Q: What does ML-r2SCANh give for monoclinic ZrBe3C2N6 (Cc, No. 9) (remark: without LO-TO splitting)?
A: The top optical phonon is 1967 cm⁻¹.

Task: estimate the ML-r²SCAN result for monoclinic SrCs2GeO4 (P21/c, No. 14) (remark: without LO-TO splitting).
Answer: top optical phonon 751 cm⁻¹

Q: What does ML-r²SCAN give for hexagonal Ga3YN4 (P63/mmc, No. 194) (remark: without LO-TO splitting)?
A: The top optical phonon is 723 cm⁻¹.

Q: What does ML-r²SCAN give for trigonal Mo3Nb5S20 (P312, No. 149) (remark: without LO-TO splitting)?
A: The top optical phonon is 480 cm⁻¹.

Task: estimate the ML-r2SCAN+rVV10 result for Ag2MgGeSe4 (Pm) (remark: without LO-TO splitting).
Answer: top optical phonon 324 cm⁻¹

Task: estimate the ML-r2SCANh result for monoclinic Nb2LuHoO8 (C2/m, No. 12) (remark: without LO-TO splitting).
Answer: top optical phonon 849 cm⁻¹

Q: What does ML-r2SCAN+rVV10 give for Cs2WSe4 (Pnma) (remark: without LO-TO splitting)?
A: The top optical phonon is 331 cm⁻¹.

Task: estimate the ML-r2SCANh result for cubic In2Mn3Ge3O12 (Ia-3d, No. 230) (remark: without LO-TO splitting).
Answer: top optical phonon 848 cm⁻¹

Q: What does ML-r²SCAN give for hexagonal Rb2W3O12Se (P63, No. 173) (remark: without LO-TO splitting)?
A: The top optical phonon is 1004 cm⁻¹.

Q: What does ML-r2SCAN+U give for tetragonal MnNiZnO4 (P4122, No. 91) (remark: without LO-TO splitting)?
A: The top optical phonon is 690 cm⁻¹.

Q: What does ML-r2SCAN+U give for tetragonal Mn2MgCa2SrO8 (P-4, No. 81) (remark: without LO-TO splitting)?
A: The top optical phonon is 754 cm⁻¹.

Q: What does ML-r²SCAN give for orthorhombic Na2HoWO8P (Ibca, No. 73) (remark: without LO-TO splitting)?
A: The top optical phonon is 1129 cm⁻¹.

Q: What does ML-r2SCAN+rVV10 give for rhombohedral YSbSe3 (R-3, No. 148) (remark: without LO-TO splitting)?
A: The top optical phonon is 211 cm⁻¹.

Q: What does ML-r2SCAN+rVV10 give for tetragonal ordered Mg0.25Zn0.75Te (P-4m2, No. 115) (remark: without LO-TO splitting)?
A: The top optical phonon is 282 cm⁻¹.

Task: estimate the ML-r²SCAN result for monoclinic Zn2Ge3O8 (C2/m, No. 12) (remark: without LO-TO splitting).
Answer: top optical phonon 742 cm⁻¹

Task: estimate the ML-r2SCAN+rVV10 result for cubic BiPtCaLa (F-43m, No. 216) (remark: without LO-TO splitting).
Answer: top optical phonon 148 cm⁻¹